| Formula | Space group | Method | Remark | Offset of the lowest direct gap above the band gap computed with DD-r²SCANH [eV] |
|---|---|---|---|---|
| Co3O6Rh | C2/m, no. 12 | ML-DD-r2SCANH with spin-orbit coupling | - | 0.06 |
| Al6As4Be3Se8Si | P2, no. 3 | ML-DD-r2SCANH with spin-orbit coupling | - | 0.01 |
| ordered Cs0.5Li0.5PO3 | Fdd2, no. 43 | ML-DD-r2SCANH with spin-orbit coupling | - | 0.02 |
| Al2Mg2N4Sr | Cc, no. 9 | ML-DD-r2SCANH with spin-orbit coupling | - | 0.04 |
| HfV2O7 | Pa-3 | ML-DD-r2SCANH with spin-orbit coupling | - | 0.01 |
| O12Sb5Tb3 | I-43m, no. 217 | ML-DD-r2SCANH | 4f levels left out | 0.01 |
| BaHSi2B2O8F | Cm | ML-DD-r2SCANH with spin-orbit coupling | - | 0.06 |
| ILa4O4Sb | P-1, no. 2 | ML-DD-r2SCANH with spin-orbit coupling | - | 0.05 |
| Gd2O6Se | P321, no. 150 | ML-DD-r2SCANH with spin-orbit coupling | - | 0.03 |
| BaHf2O6Zn | P-1, no. 2 | ML-DD-r2SCANH with spin-orbit coupling | - | 0.06 |
| B7GeLa3O23Sc4 | Fdd2, no. 43 | ML-DD-r2SCANH | - | 0.03 |
| AgNaI2 | I-42d | ML-DD-r2SCANH with spin-orbit coupling | - | 0.00 |